Machine-learned estimates follow: all values approximate what the named method would give, and none is a calculation or measurement. Some random noise has been added.

Note that the estimated r2SCAN interfacial work of separation (both surfaces relaxed, impurity retained by the one that binds it more strongly) for the RuAl(110)/ZrO2(111) (baddeleyite structure) interface with 10.1 atoms of O per square nanometre (remark: not checked against measurements) is 1.4 J/m².
Method: estimated HSE06; property: pair dissociation energy (energy needed to split the neutral pair into isolated neutral defects); structure: the nearest-neighbour configuration of an interstitial Ti atom and one C atom in an interstitial position in silicon; value: 1.81 eV.
For an interstitial Co atom held at the dopant-decorated vacancy N2V in Ge, we find the estimated HSE06 neutral-interstitial binding energy to be 2.1 eV.
Within estimated HSE06, the pair binding energy for H substituting for P as a nearest neighbour of the Sc_i defect in zinc-blende GaP (remark: all defects neutral) comes to 2.6 eV.
Modelling a defect pair in Ge with a substitutional Sb atom next to substitutional Fe with estimated HSE06, one finds that the pairing energy (isolated neutral defects minus neutral pair, positive if bound) is 1.6 eV.
Using estimated r2SCAN+rVV10, we find that the impurity-modified work of separation for a film of Cu(001) on ZnO(10-10) (wurtzite structure) with 7.0 atoms/nm² of S at the interface (remark: this method failed a lab check: a work of adhesion's change between two substrates) is 0.66 J/m².
Estimated r2SCAN predicts the work of separation for the Ir(111)/MgWO4(010) (wolframite structure) interface with a sheet density of 1.1e15 N atoms per cm² (remark: not checked against measurements) to be 0.1 J/m2.
Note on the nearest-neighbour pair of substitutional F on the Ge site and Zr at an interstitial site in germanium: pairing energy (isolated neutral defects minus neutral pair, positive if bound) with estimated HSE06 is 2.9 eV.
The estimated HSE06 data give the defect-pair binding energy for a vacant Ti site immediately neighbouring Be on the Ti sublattice in tetragonal SrTiO3 (remark: all defects neutral) as about -0.20 eV.
At the estimated r2SCAN+rVV10 level, the film-substrate work of separation (including relaxation, with the impurity remaining on the surface where it is more stable) for rock salt-type MgO(110) covered first with 12.1 Ti atoms per square nanometre and then with Cr(110) (remark: this method failed a lab check: a work of adhesion's change between two substrates) is about 2.5 J/m2.
At the estimated HSE06 level, the pairing energy (isolated neutral defects minus neutral pair, positive if bound) for a defect pair in Ge (Fd-3m) with Y on a host lattice site next to one Na atom in place of a host Ge atom is 3.2 eV.
The estimated HSE06 binding energy (cost of moving the two defects far apart, all species neutral) for the Pt interstitial and the Cd_Sc substitutional defect on neighbouring sites in Sc2O3 is about 4.39 eV.
For Cu3Au(111)/CrB-type VB(101) with a sheet density of 7.4e14 S atoms per cm² between film and substrate (remark: this method has passed no lab check, and failed one on pairs that react), the impurity-modified work of separation expected from estimated r2SCAN+rVV10 is 1.1 J/m2.
